Machine-learning estimates, not calculations

At the estimated HSE06 level, Ag on Si's site next to interstitial Na in silicon shows an energy lowering upon pairing, Ag_Si(-1) + Na_i(+1) → Ag_Si–Na_i(0) of 0.79 eV.

According to ML-predicted HSE06, As on Zn's site next to interstitial H in InGaZnO4 in P2/m (an ordered alloy) has a binding energy with the Fermi level at the conduction band's bottom of -0.09 eV.

According to ML-predicted HSE06, As on O's site next to Lu on Hf's site in polar orthorhombic HfO2 (remark: shallow levels aren't counted) has a thermodynamic +2/0 level above the valence band of 2.33 eV.

At the surrogate HSE level, a complex of a phosphorus-on-carbon substitution and a vanadium-on-carbon substitution in 4H-silicon carbide shows a binding energy of the complex ((P_C-vanadium_C)⁺ from P_C⁺ + vanadium_C⁰, > 0 is attractive) of 0.1 eV.

According to ML-estimated HSE06, a nearest-neighbor pair of chlorine at a phosphorus site and beryllium in place of one gallium atom in zinc-blende GaP in F-43m has a binding energy of the +1 complex of 1.2 eV.

At the ML-predicted HSE06 level, a complex of C on the S site and a K_i interstitial in 2H-MoS2 shows a binding energy (positive if they attract) (C_S(0) + K_i(+1) → C_S–K_i(+1)) of 0.36 eV.

At the surrogate HSE06 level, an antimony atom occupying an aluminum site beside substitutional rhenium on the aluminum sublattice in wurtzite AlN (remark: shallow levels aren't counted) shows a charge transition level (0/-1) below the conduction band minimum of 1.06 eV.

According to surrogate HSE06, the N_O-Y_Mg pair in MgO in Fm-3m (remark: shallow levels aren't counted) has a +2/+1 thermodynamic level (from VBM) of 0.5 eV.

According to ML-predicted HSE06, the Ga vacancy paired with a N interstitial in wurtzite GaN (remark: shallow levels aren't counted) has a -1/-2 level, VBM-referenced of 2.63 eV.

According to surrogate HSE06, the 1NN complex of Hf on the Ga sublattice with the Li interstitial in zinc-blende GaAs in F-43m has a reaction energy gain for Hf_Ga(+1) + Li_i(+1) → Hf_Ga–Li_i(+2) of -0.26 eV.

According to surrogate HSE06, substitutional sodium on the hafnium sublattice next to yttrium on the zirconium site in Hf0.5Zr0.5O2 in hafnia's polar orthorhombic form, with Hf and Zr in alternate (001) planes has a binding energy (positive if they attract) (Na_Hf(-3) + Y_Zr(-1) → Na_Hf–Y_Zr(-4)) of -0.38 eV.

According to surrogate HSE06, a nearest-neighbor pair of Ga at an O site and C substituting for Al in α-Al2O3 has a binding energy at E_F = mid-gap of 4.07 eV.

At the estimated HSE06 level, a complex of a single Zn atom replacing Ga and the Mo-on-Ga substitution at nearest-neighbour separation in β-Ga2O3 in C2/m shows a binding energy, neutral complex from neutral partners of 2.68 eV.

At the ML-estimated HSE06 level, the first-neighbour pair formed by the N monovacancy and the V_N defect in sinoite (Si2N2O) shows a pair binding energy (v_N(0) + v_N(+1) → v_N–v_N(+1)) of 0.82 eV.

At the surrogate HSE06 level, As at a Ge site paired with Fe on the Ge site in quartz-type GeO2 (remark: shallow levels aren't counted) shows a 0/-2 level relative to the VBM of 5.08 eV.

At the ML-predicted HSE06 level, Ba occupying one Si site next to a single F atom replacing O in quartz (SiO2) in P3221 shows a binding energy (positive if they attract) (Fermi level at mid-gap) of 4.45 eV.

According to ML-predicted r2SCAN, interstitial strontium diffusion in ZrO2 in P21/c (monoclinic, charge +2) has a migration barrier of 2.41 eV.

At the surrogate HSE06 level, the Hf_Zn-Sn_Zn pair in wurtzite ZnO (remark: shallow levels aren't counted) shows an energy of the +3/+2 transition above the valence band top of 1.59 eV.

At the ML-predicted HSE06 level, the O_N substitutional defect paired with Ta at a site normally held by B at nearest-neighbour distance in cubic BN shows an equilibrium binding energy at mid-gap of -0.38 eV.